interface between PtSn and InP (001) by ML-r2SCAN with HSE06 band edges (remark: this method failed a lab check) -> n-type barrier height 0.43 eV
interface between ErH2 and AlN (000-1) by ML-r2SCAN with HSE06 band edges (remark: this method failed a lab check; 4f levels left out) -> n-type barrier height 2.27 eV
interface between NiZn and H-terminated diamond (001) by ML-r2SCAN with HSE06 band edges (remark: this method failed a lab check) -> n-type barrier height 4.89 eV
interface between Ti3Ga and GaAs (001) by ML-r2SCAN with HSE06 band edges (remark: this method failed a lab check) -> n-type barrier height 0.53 eV
interface between Ni2In and 6H-SiC (0001) by ML-r2SCAN with HSE06 band edges (remark: this method failed a lab check) -> n-type barrier height 1.11 eV
interface between Zr2Si and 3C-SiC (001) by ML-r2SCAN with HSE06 band edges (remark: this method failed a lab check) -> n-type barrier height 0.46 eV
interface between Rh2Si and ZnO (10-10) by ML-r2SCAN with HSE06 band edges (remark: this method failed a lab check) -> n-type barrier height -0.06 eV
interface between PdH and Si (111) by ML-r2SCAN with HSE06 band edges (remark: this method failed a lab check) -> n-type barrier height 0.61 eV
interface between Mn5Si3 and 4H-SiC (0001) by ML-r2SCAN with HSE06 band edges (remark: this method failed a lab check) -> n-type barrier height 1.23 eV
interface between Ho and c-BN (001) by ML-r2SCAN with HSE06 band edges (remark: this method failed a lab check; 4f levels left out) -> n-type barrier height 3.46 eV
LaC2 on Ge(111) by ML-r2SCAN with HSE06 band edges (remark: this method failed a lab check) -> n-type barrier height 0.41 eV
interface between LaSn3 and AlGaN2 (000-1) by ML-r2SCAN with HSE06 band edges (remark: this method failed a lab check) -> n-type barrier height 2.31 eV
interface between LaB6 and diamond (110) by ML-r2SCAN with HSE06 band edges (remark: this method failed a lab check) -> n-type barrier height 4.32 eV
interface between W2B and H-terminated diamond (110) by ML-r2SCAN with HSE06 band edges (remark: this method failed a lab check) -> n-type barrier height 4.89 eV
Nb3Sn on diamond(001) by ML-r2SCAN with HSE06 band edges (remark: this method failed a lab check) -> n-type barrier height 3.90 eV
interface between ErBi and AlGaN2 (10-10) by ML-r2SCAN with HSE06 band edges (remark: this method failed a lab check; 4f levels left out) -> n-type barrier height 1.59 eV